Approximate values from a learned model for real and hypothetical materials (not first-principles results):

At the ML-r2SCAN level, HfMg4Ti3O12 (Cmcm) shows a highest phonon frequency of 839 cm-1. According to ML-r2SCAN, Sr4ZnSi2N6 (Fddd) (300 K) has a median lifetime (heat carriers) of 3.89 ps.